Machine-learning estimates, not calculations

{"formula": "β-Ga2O3", "sg": "C2/m", "case": "Cu_i-Fe_i pair", "xc": "ML-estimated HSE06", "binding energy (positive if they attract) (Cu_i(+2) + Fe_i(+2) → Cu_i–Fe_i(+4)) [eV]": -1.05}
{"formula": "alpha-quartz GeO2", "case": "As_Ge-Be_i pair", "xc": "ML-estimated HSE06", "binding energy (positive if they attract) (Fermi level at mid-gap) [eV]": -0.26}
{"formula": "baddeleyite-type HfO2", "case": "Sc_Hf-Si_Hf pair", "xc": "estimated HSE06", "binding energy (positive if they attract) (between neutral defects) [eV]": 0.68}
{"formula": "cuprite Cu2O", "case": "F_O-Cl_i pair", "xc": "ML-predicted HSE06", "binding energy (positive if they attract) (between neutral defects) [eV]": 1.61}
{"formula": "monoclinic ZrO2", "case": "Ba_Zr-Li_Zr pair", "xc": "surrogate HSE06", "binding energy (positive if they attract) (Ba_Zr(-2) + Li_Zr(-3) → Ba_Zr–Li_Zr(-5)) [eV]": -0.46}
{"formula": "wurtzite GaN", "sg": "P6_3mc", "case": "Cd_Ga-Nb_Ga pair", "xc": "ML-HSE06", "binding energy (positive if they attract) (Cd_Ga(-1) + Nb_Ga(+1) → Cd_Ga–Nb_Ga(0)) [eV]": 0.7}
{"formula": "cubic diamond (C)", "case": "Cl_C-Ge_C pair", "xc": "estimated HSE06", "binding energy (positive if they attract) (Cl_C(0) + Ge_C(0) → Cl_C–Ge_C(0)) [eV]": 0.55}
{"formula": "wurtzite ZnO", "case": "Ti_Zn-H_i pair", "xc": "estimated HSE06", "binding energy (positive if they attract) (Ti_Zn(+2) + H_i(+1) → Ti_Zn–H_i(+3)) [eV]": -0.92}
{"formula": "zinc-blende InP", "case": "Al_In-Na_i pair", "xc": "estimated HSE06", "binding energy (positive if they attract) (between neutral defects) [eV]": -0.03}
{"formula": "zinc-blende ZnS", "sg": "F-43m", "case": "complex formed by a boron dopant on a zinc site and oxygen in an interstitial position", "xc": "ML-predicted HSE06", "binding energy (positive if they attract) (B_Zn(+1) + O_i(-2) → B_Zn–O_i(-1)) [eV]": 1.46}
{"formula": "B1 MgO", "case": "As_Mg-Ga_Mg pair", "xc": "estimated HSE06", "binding energy (positive if they attract) (As_Mg(-1) + Ga_Mg(0) → As_Mg–Ga_Mg(-1)) [eV]": 1.01}
{"formula": "wurtzite AlN", "case": "Cl_N-O_N pair", "xc": "ML-predicted HSE06", "binding energy (positive if they attract) (Cl_N(+2) + O_N(+1) → Cl_N–O_N(+3)) [eV]": -0.94}
{"formula": "cubic GaAs", "case": "Hf_Ga-O_As pair", "xc": "ML-estimated HSE06", "binding energy (positive if they attract) (Hf_Ga(+1) + O_As(+1) → Hf_Ga–O_As(+2)) [eV]": 0.1}
{"formula": "ZnTe", "sg": "F-43m", "case": "Be on Zn's site next to Zr on Zn's site", "xc": "ML-HSE06", "binding energy (positive if they attract) (Fermi level at the valence band's top) [eV]": 0.11}
{"formula": "CuAu-type In0.5Ga0.5As", "case": "Al_Ga-V_In pair, ordered mixed crystal", "xc": "ML-HSE06", "binding energy (positive if they attract) (between neutral defects) [eV]": 0.14}
{"formula": "bixbyite In2O3", "sg": "Ia-3", "case": "Mn on In's site next to interstitial N", "xc": "ML-estimated HSE06", "binding energy (positive if they attract) (Fermi level at mid-gap) [eV]": 0.53}